Source of all values: a machine-learned model estimating the named method's output, not calculations or measurements. Some random noise has been added.

The short answer is that the ML-HSE06 pairing energy (neutral pair from neutral constituents, positive = bound) for a C interstitial defect neighboring a Br substitutional on O (C_i–Br_O) in quartz (silicon(IV) oxide) (P3_221) is about 2.16 eV.
The predicted binding energy of the complex (neutral defects, positive means attraction) for a Fe–Mo defect pair (Fe_In–Mo_In) in cubic In2O3, using ML-HSE06, is 0.2 eV.
Within ML-HSE06, the complex binding energy (isolated defects minus complex) for neutral pair from neutral constituents for the complex formed by a gold interstitial defect and a tungsten interstitial defect in CuAu-type GaInAs2 (an ordered alloy) comes to about 0.94 eV.
The ML-HSE06 functional places the association energy (> 0 is attractive) for neutral pair from neutral constituents for Fe on Ga's site next to interstitial N in zinc-blende GaSb (F-43m) at 1.6 eV.
In the case of the B–H complex (B<sub>i</sub>–H<sub>i</sub>) in α-quartz GeO<sub>2</sub>, the binding energy (neutral defects, positive = bound) from ML-HSE06 is about 1.9 eV.
In the ML-HSE06 description of an arsenic dopant on an oxygen site next to a vanadium interstitial defect in cubic In2O3, the pairing energy (neutral pair from neutral constituents, isolated defects minus complex) is 2.2 eV.
The ML-HSE06 E<sub>bind</sub> (neutral pair from neutral constituents, energy released on pairing) for a complex of a substitutional barium impurity at the zirconium site and a substitutional niobium impurity at the silicon site in ZrSiO<sub>4</sub> (I4<sub>1</sub>/amd, tetragonal) is 5.5 eV.
